La4NbGaFe3Pd5 (P4, tetragonal) by ML-r2SCAN => Poisson's ratio 0.377
Ge2(VO4)(V2O7) (P-1, triclinic) by ML-r2SCAN+U => Poisson's ratio 0.241
Ti2NbAl (Cmcm) by ML-r2SCAN => Poisson's ratio 0.293
Mg5Cu (P-62m) by ML-r2SCAN => Poisson's ratio 0.232
Ti10C9 (C2/c, monoclinic) by ML-r2SCAN => Poisson's ratio 0.189
InNaVF6 (P312, trigonal) by ML-r2SCAN+U => Poisson's ratio 0.344
Sn3Ti2NbO9 (P-3m1, trigonal) by ML-r2SCAN+U => Poisson's ratio 0.292
BaCaZnIn2Pt6 (I4/m, tetragonal) by ML-r2SCAN => Poisson's ratio 0.344